# Learned estimates of DFT results for known or invented materials (not calculations)

At the ML-r2SCAN+U level, cubic SnNi₂O₄ in #227 shows a me* of 0.3 m_e.
At the ML-r²SCAN level, Li2Zn(N3)4 in C2/m shows a me* of 2.3 m_e.
At the ML-r2SCAN+U level, monoclinic SiNi₂O₄ in #15 shows a me* of 11 m_e.
According to ML-HSE06 with spin-orbit coupling where it matters, over all directions, monoclinic SrRb₂As₂O₇ in #8 has a me* of 0.5 m_e.
At the ML-r2SCAN+rVV10 level, triclinic Bi₃AgBa₆K₃I₇ in #1 shows a me* of 0.6 m_e.
According to ML-r2SCAN+rVV10, tetragonal K₂GeBr₅F in #107 has a me* of 0.4 m_e.
According to ML-r²SCAN, Pb6ZnGe2S14 in P4/mmm has a me* of 0.6 m_e.
At the ML-r2SCAN+rVV10 level, monoclinic PuSc₂Cs₃Te₆ in #12 shows a me* of 13 m_e.
According to ML-r2SCAN+rVV10, triclinic C₂₈H₂₆Ni₂As₄S₁₀ in #2 has a me* of 7 m_e.
According to ML-r²SCAN, NH4MnAs3S6 in C2/c has a me* of 1.2 m_e.
At the ML-r²SCAN level, monoclinic In₂(HPO₃)₃·H₂O in #14 shows a me* of 1.2 m_e.
At the ML-r2SCAN+rVV10 level, triclinic Si₄H₄O₂N₂ in #2 shows a me* of 1.2 m_e.
According to ML-r2SCAN+rVV10, Rb5CuSb2 in R-3m has a me* of 0.23 m_e.
At the ML-r2SCAN+rVV10 level, monoclinic SnMnBi₂S₆ in #7 shows a me* of 0.5 m_e.
At the ML-r2SCAN+rVV10 level, monoclinic BaGe₃Te₄ in #6 shows a me* of 0.3 m_e.
According to ML-r2SCAN+rVV10, orthorhombic C₂H₅ClZn in #61 has a me* of 0.8 m_e.
According to ML-r2SCAN+rVV10, CsHgRhCl6 in P312 has a me* of 6 m_e.
At the ML-r²SCAN level, trigonal RhCu₂NaH₈ in #164 shows a me* of 0.5 m_e.
At the ML-r²SCAN level, triclinic Al₂Mn₆Sc₂Se₉O₃₉ in #1 shows a me* of 8 m_e.
At the ML-r²SCAN level, tetragonal Sn₂Ba₃ in #96 shows a me* of 1.2 m_e.
At the ML-r2SCAN+rVV10 level, monoclinic Cu₂Nd₂Li₆Ba₃Cs₃Cl₂₃ in #14 shows a me* of 6 m_e.
At the ML-r²SCAN level, monoclinic CaTiP₂O₈ in #12 shows a me* of 4 m_e.
At the ML-r2SCAN+rVV10 level, monoclinic Ga₄ZnMgSr₂S₁₀ in #4 shows a me* of 0.4 m_e.
At the ML-r²SCAN level, rhombohedral Zr₇Ca₂O₁₆ in #148 shows a me* of 4 m_e.
According to ML-r2SCAN+rVV10, triclinic C₃H₆KO₇P in #2 has a me* of 11 m_e.
According to ML-r2SCAN+rVV10, orthorhombic Si₃Sn₃GeSe₄S₇ in #31 has a me* of 0.9 m_e.
According to ML-r²SCAN, BaZr2O5 in C2/m has a me* of 1.0 m_e.
According to ML-r2SCAN+U, triclinic FeCr₁₅VP₄O₅₀ in #1 has a me* of 20 m_e.
According to ML-r2SCAN+U, tetragonal Sn₂Na₂O₃ in #96 has a me* of 0.9 m_e.
According to ML-r2SCAN+rVV10, triclinic PdC₁₀N₂H₈Cl₄ in #2 has a me* of 5 m_e.
At the ML-r2SCAN+rVV10 level, orthorhombic Rb₂GeAs₂ in #72 shows a me* of 1.2 m_e.
At the ML-r²SCAN level, orthorhombic PaLi₃O₄ in #69 shows a me* of 15 m_e.